We used a machine-learned model to estimate what the named method would give for every value below; these are not calculations or measurements. Some random noise has been added.

For the Au_i defect at the NiGa (CsCl type)/Si(111) interface (remark: an idealized interface), the ML-estimated r2SCAN dopant segregation energy is -2.07 eV.
ML-estimated r2SCAN predicts the energy of segregation (dopant at the optimal interface site minus dopant in the semiconductor) for an interstitial Mo atom in the interfacial region of amorphous Y0.8Sr0.2O1.4/Si(001) (remark: an idealized interface; a learned potential made the glass) to be 0.1 eV.
The minimum segregation energy (interface minus semiconductor interior, at the most favourable site) obtained with ML-estimated r2SCAN for the amorphous SiO1.22N0.52/Si(001) interface with the Pt_i defect (remark: an idealized interface; a learned potential made the glass) is about -0.7 eV.
This section concerns a substitutional P atom at the VGe2/Si(111) interface (remark: an idealized interface), whose segregation energy in ML-estimated r2SCAN is about -1.3 eV.
Modelling the S-on-Ge substitution at the interface of Gd3Si5 on Ge(110) (remark: an idealized interface) with ML-estimated r2SCAN, one finds that the dopant segregation energy (best interface site relative to the semiconductor interior, negative if the interface is preferred) is -4.6 eV.
In this work, the segregation energy (dopant energy at the best interface site minus that inside the semiconductor) for one Se atom in place of a host Si atom at the interface of HfGe on SiGe(001) (remark: an idealized interface) at the ML-estimated r2SCAN level is about -2.70 eV.
Using ML-estimated r2SCAN, we find that the dopant segregation energy (positive if the dopant prefers the semiconductor interior to every interface site) for an interstitial Ta atom located at the SiGe(001)/HfSi2 (C49) boundary (remark: an idealized interface) is about -2.59 eV.
Modelling the NiGa/Si(111) interface with substitutional Al on the Si site (remark: an idealized interface) with ML-estimated r2SCAN, one finds that the energy of segregation (dopant at the optimal interface site minus dopant in the semiconductor) is -1.3 eV.
The ML-estimated r2SCAN value of the segregation energy (minimum dopant energy over interface sites minus its energy within the semiconductor) for Mg occupying one Si site at the boundary between Si(001) and a film of TiRh3 (remark: an idealized interface) is -3.3 eV.
